Machine-learning estimates, not calculations

[surrogate r2SCAN+rVV10] Pm-3m NbRh3(100) on Pnma NiGe(011): ideal work of separation = 3.79 J/m^2
[surrogate r2SCAN+rVV10] SiGe (110) [F-43m] on top of Ga2AsP (112) [P-4m2] [zincblende (110)]: ideal work of separation = 2.47 J/m^2
[surrogate r2SCAN+rVV10] NiAl (110) on top of rock salt-structured ZrN (110) (remark: this method has passed no lab check, and failed one on pairs that react): ideal work of separation = 2.88 J/m^2
[surrogate r2SCAN+rVV10] ScNi2 (111) [Fd-3m] on top of PaAs (100) [Fm-3m]: ideal work of separation = 3.22 J/m^2
[surrogate r2SCAN+rVV10] Al2O3 (11-23) [R-3c] on top of CaCO3 (10-14) [R-3c]: ideal work of separation = 1.46 J/m^2
[surrogate r2SCAN+rVV10] Nb2C (100) [Pnma] on top of Fe2B (001) [I4/mcm]: ideal work of separation = 3.57 J/m^2
[surrogate r2SCAN+rVV10] Fm-3m PbS(110) on I-42d CuGaS2(110): ideal work of separation = 0.67 J/m^2
[surrogate r2SCAN+rVV10] CuGaS2 (110) [I-42d] on top of CdF2 (110) [Fm-3m]: ideal work of separation = 1.12 J/m^2